Neural-network predictions

When amorphous antimony-tellurium-selenium (36 at.% Sb, 27 at.% Te and 37 at.% Se) is calculated with ML-r²SCAN+rVV10 (remark: a learned potential made the glass), the Young's modulus is 20 GPa. When Ba3SrNb8Rh3N9 (space group P1) is calculated with ML-DFT-r2SCAN, the bulk modulus is 133 GPa. We ran ML-r²SCAN on a learned potential's paths on scandium vacancy migration in ScPtSb (scandium platinum antimonide) (space group F-43m) (path: the easiest) and found that its migration barrier is 2.4 eV. We ran ML-HSE06 with spin–orbit coupling on the InGaAs (In content 6.25%)/Al0.25Ga0.75As0.375P0.625 heterojunction on GaAs(001) (remark: this method failed a lab check) and found that its hole barrier from the first layer into the second is 0.3 eV. When ZnSnAs2 (100) [I-42d] with a Li2S (111) [Fm-3m] overlayer is calculated with ML-r²SCAN+rVV10 with HSE06 band edges, the valence offset (film less substrate) is -1.6 eV. We ran ML-r²SCAN+U and HSE06 on KLiGdF5 (potassium lithium gadolinium fluoride) (space group P2_1/c) and found that its static permittivity is 8. We ran ML-r²SCAN+U on In2CrVO6 (indium chromium vanadium oxide) (space group R3) and found that its energy of formation is -2.2 eV per atom. We ran ML-r²SCAN+rVV10 with HSE06 band edges on Be(0001) on TiO2(100) (rutile structure) and found that its electron barrier is 0.4 eV.